According to ML-r2SCAN+U, monoclinic Hg1 O5 Pa1 Pb1 in C2/c, No. 15 has a formation energy per atom of -2.07 eV per atom.
At the ML-r2SCAN level, monoclinic Au1 Pd1 Pt3 in P2<sub>1</sub>/m, No. 11 shows a G of 47.6 GPa.
According to ML-r2SCAN+rVV10, MgGa2SnP4 in I-42m has an average lattice thermal conductivity κ<sub>L</sub> at 300 K without isotope scattering (Boltzmann transport equation, r2SCAN) of 31.9 W m-1 K-1.
According to ML-r2SCAN with HSE06 band edges, Mg on Al's site in GaAlN2 in Pmc21 (remark: further charges may be stable) has a (-1/0) CTL above the VBM of 0.70 eV.
At the ML-r2SCAN+rVV10 with HSE06 band edges level, D03 Fe<sub>3</sub>Si (111)/ε-ZnO<sub>2</sub>H<sub>2</sub> (010) (remark: this method failed a lab check) shows an n-type barrier height of 1.13 eV.
At the ML-r2SCAN+rVV10 with HSE06 band edges level, GaTe monolayer contacted by NiSi<sub>2</sub> (110) (remark: this method failed a lab check) shows an n-type barrier height of 0.86 eV.
According to ML-r2SCAN+U, trigonal Be4 O5 V1 in P3m1, No. 156 has an electron effective mass m* of 0.88 mₑ.
At the ML-r2SCAN+rVV10 level, monoclinic Ge3 I6 Na1 S2 U1 in C2/m, No. 12 shows a hole effective mass of 7.6 mₑ.
According to ML-r2SCAN, amorphous Zr59Zn41 oxide (remark: a learned potential made the glass) has an ε<sub>s</sub> of 20.8.
According to ML-r2SCAN+rVV10 with HSE06 band edges, cubic Na<sub>2</sub>Se (111) on top of orthorhombic K<sub>2</sub>Se<sub>3</sub> (110) has a valence band offset E<sub>v</sub>(film) − E<sub>v</sub>(substrate) of -0.16 eV.
At the ML-HSE06 level, amorphous Sb70Y30 oxide (remark: a learned potential made the glass) shows an estimated E<sub>g</sub> including tail states of 3.84 eV.
At the ML-HSE06 + spin-orbit coupling level, Cd<sub>0.4375</sub>Mg<sub>0.5625</sub>S<sub>0.8125</sub>Te<sub>0.1875</sub>/GaAs<sub>1−x</sub>Sb<sub>x</sub> (x = 0.4375), coherently strained to (001)-oriented AlP (remark: this method failed a lab check) shows a valence band offset E<sub>v</sub>(first layer) − E<sub>v</sub>(second layer) of -1.70 eV.